Fm-3m RbBr(110) on Fd-3m La2Hf2O7(110) by ML-r²SCAN+rVV10 (remark: this method failed a lab check) => work of separation 0.41 J/m2
BaSrLuBiO6 [P2_1], Bi vacancy hopping, ion charge: 1, path: the easiest by ML-HSE06 on a learned potential's paths => migration barrier E_m 2.60 eV